Surrogate-model predictions

surrogate r2SCAN+rVV10 run on P63/mmc Tm(0001) on P63/mcm Hf5Ge3(0001) finished: interfacial work of separation = 3.02 J/m2
surrogate r2SCAN+rVV10 run on CsAgO(101) covered by zirconium monosilicide (001) (remark: this method failed a lab check: work of separation) finished: interfacial work of separation = 1.52 J/m2
surrogate r2SCAN+rVV10 run on P3121 AlAsO4(10-12) on Pnma P2O5(100) finished: interfacial work of separation = 1.05 J/m2
surrogate r2SCAN+rVV10 run on HgIn(10-14) covered by titanium silicon carbide (10-12) finished: interfacial work of separation = 1.72 J/m2
surrogate r2SCAN+rVV10 run on TmNiSb(110) covered by magnesium scandium sulfide (110) finished: interfacial work of separation = 1.33 J/m2
surrogate r2SCAN+rVV10 run on calcium selenide (100) covered by gold(111) (remark: this method failed a lab check: work of separation) finished: interfacial work of separation = 0.82 J/m2
surrogate r2SCAN+rVV10 run on tantalum diboride (10-11) covered by NdHg(100) finished: interfacial work of separation = 2.7 J/m2
surrogate r2SCAN+rVV10 run on InGaP2(100) [zincblende (110)] covered by tungsten diselenide (0001) finished: interfacial work of separation = 0.3 J/m2
surrogate r2SCAN+rVV10 run on diiron boride (001) covered by vanadium dihydride (111) finished: interfacial work of separation = 4.06 J/m2
surrogate r2SCAN+rVV10 run on iron(110) bonded to Ga-terminated 211 MAX-type Ti2GaC(0001) (remark: this method has passed no lab check, and failed one on pairs that react) finished: interfacial work of separation = 3.97 J/m2
surrogate r2SCAN+rVV10 run on P43212 SiO2(100) on P21/c Ba2Bi2O5(10-1) finished: interfacial work of separation = 1.77 J/m2
surrogate r2SCAN+rVV10 run on Pm-3m TbHg(100) on P3121 Te(10-10) (remark: this method failed a lab check: work of separation) finished: interfacial work of separation = 3.03 J/m2
surrogate r2SCAN+rVV10 run on zirconium monotelluride (10-10) covered by dimolybdenum nitride (001) finished: interfacial work of separation = 1.34 J/m2
surrogate r2SCAN+rVV10 run on aluminum diboride (10-12) covered by gold(100) finished: interfacial work of separation = 2.74 J/m2
surrogate r2SCAN+rVV10 run on SrPd2(100) covered by Ir3Si4(100) finished: interfacial work of separation = 3.24 J/m2
surrogate r2SCAN+rVV10 run on P4/nmm Ta2Se(001) on Pm-3m SrMg(100) finished: interfacial work of separation = 1.06 J/m2
surrogate r2SCAN+rVV10 run on P63/mmc Nb4AlC3(0001) on Pnma YCrO3(110) (remark: this method failed a lab check: work of separation) finished: interfacial work of separation = 2.7 J/m2
surrogate r2SCAN+rVV10 run on dysprosium chloride (001) covered by lutetium(10-11) (remark: this method failed a lab check: work of separation) finished: interfacial work of separation = 1.8 J/m2
surrogate r2SCAN+rVV10 run on aluminum(100) covered by chromium monoboride (010) finished: interfacial work of separation = 5.08 J/m2
surrogate r2SCAN+rVV10 run on rubidium selenide (111) covered by lithium niobite (0001) finished: interfacial work of separation = 0.88 J/m2
surrogate r2SCAN+rVV10 run on P63/m Nb3Te4(10-10) on C2/c Cu6Sn5(001) finished: interfacial work of separation = 1.26 J/m2
surrogate r2SCAN+rVV10 run on hafnium dihydride (112) covered by PdCu3(100) finished: interfacial work of separation = 2.89 J/m2
surrogate r2SCAN+rVV10 run on Pm-3m HfRu(111) on P-6m2 WN(0001) finished: interfacial work of separation = 5.91 J/m2
surrogate r2SCAN+rVV10 run on magnesium fluoride (100) covered by bcc tungsten(110) (remark: this method failed a lab check: work of separation) finished: interfacial work of separation = 0.79 J/m2
surrogate r2SCAN+rVV10 run on Co2AlSi2(11-20) covered by AuSn4(001) finished: interfacial work of separation = 1.76 J/m2
surrogate r2SCAN+rVV10 run on Pm-3m Pd3Sn(100) on Immm V3B4(110) finished: interfacial work of separation = 3.71 J/m2
surrogate r2SCAN+rVV10 run on Fm-3m HfO2(111) on R-3m RbLuSe2(11-20) finished: interfacial work of separation = 0.87 J/m2
surrogate r2SCAN+rVV10 run on P63/mmc AuSn(10-11) on Pm-3m CsAu(110) (remark: this method failed a lab check: work of separation) finished: interfacial work of separation = 0.88 J/m2
surrogate r2SCAN+rVV10 run on barium carbonate (001) covered by cobalt digermanide (110) (remark: this method failed a lab check: work of separation) finished: interfacial work of separation = 0.91 J/m2
surrogate r2SCAN+rVV10 run on Ti3O(0001) covered by LuMg(111) finished: interfacial work of separation = 3.14 J/m2
surrogate r2SCAN+rVV10 run on bcc tungsten(100) covered by ZrIr3(100) finished: interfacial work of separation = 6.16 J/m2
surrogate r2SCAN+rVV10 run on neodymium hexaboride (111) covered by B13C2(0001) finished: interfacial work of separation = 3.24 J/m2